# A fitted model's guesses (not simulated directly)

Within ML-r2SCAN, the (001) surface of Rb3GeO3(NH2) [P-1] (from the bulk band edges) is found to have an ionization potential of 3.53 eV.